Surrogate-model predictions

diamond cubic Si (Fd-3m), lithium–lithium complex (Li_i–Li_i); estimated HSE06 (remark: shallow levels aren't counted); (2+/0) charge transition level above the VBM 0.96 eV
monoclinic ZrO2, vacancy–arsenic complex (v_O–As_O); ML-estimated HSE06; pairing energy for Fermi level in the middle of the gap (energy released on pairing) 1.65 eV
aluminum nitride AlN (P6_3mc), diffusion of the S_N-v_N complex, wurtzite, q=+4; estimated r²SCAN; migration barrier 2.79 eV
2H-MoS2 (P63/mmc), Al on Mo's site next to interstitial Mn; estimated HSE06; pairing energy for (Al_Mo–Mn_i)^{-} formed from Al_Mo^{2-} + Mn_i^{+} (energy released on pairing) 2.56 eV
4H-SiC, ruthenium–indium complex (Ru_C–In_Si); estimated HSE06; pairing energy for (In_Si–Ru_C)^{-} formed from In_Si^{-} + Ru_C^{0} (energy released on pairing) 0.55 eV
monoclinic HfO2 (P2_1/c), vacancy–lithium complex (v_Hf–Li_Hf); estimated HSE06 (remark: shallow levels aren't counted); (-/3-) charge transition level above the VBM 1.92 eV
alpha-Al2O3 (R-3c), La on Al's site next to P on O's site; ML-HSE06; pairing energy for (La_Al–P_O)^{0} formed from La_Al^{0} + P_O^{0} (energy released on pairing) 0.5 eV
hexagonal BN, germanium–fluorine complex (Ge_B–F_N); surrogate HSE06; pairing energy for Fermi level at the valence band maximum (energy released on pairing) -1.6 eV
wurtzite BeO (P63mc), C on O's site next to N on O's site; ML-predicted HSE06; pairing energy for (C_O–N_O)^{3-} formed from C_O^{2-} + N_O^{-} (energy released on pairing) -0.96 eV
hexagonal La2O3 (P-3m1), C on O's site next to Nb on La's site; surrogate HSE06 (remark: shallow levels aren't counted); (8+/6+) charge transition level above the VBM 2.12 eV
C (Fd-3m), Al on C's site next to In on C's site; ML-HSE06; pairing energy for (Al_C–In_C)^{2+} formed from Al_C^{+} + In_C^{+} (energy released on pairing) 4.56 eV
β-Si3N4, carbon–carbon complex (C_Si–C_Si); ML-predicted HSE06; pairing energy for Fermi level at the conduction band minimum (energy released on pairing) -1.16 eV
sinoite (Si2N2O), iron–strontium complex (Fe_i–Sr_Si); ML-HSE06; pairing energy for (Sr_Si–Fe_i)^{+} formed from Sr_Si^{0} + Fe_i^{+} (energy released on pairing) 1.79 eV
SiO2 (P3_221), interstitial carbon (C_i) diffusion, α-quartz, q=-2; estimated HSE06; migration barrier 2.06 eV
gallium oxide Ga2O3 (C2/m), interstitial tungsten (W_i) diffusion, β-phase, q=+2; ML-predicted r²SCAN; migration barrier 1.39 eV
2H-WSe2, zinc–carbon complex (Zn_W–C_W); ML-estimated HSE06; pairing energy for (C_W–Zn_W)^{2-} formed from C_W^{-} + Zn_W^{-} (energy released on pairing) 0.6 eV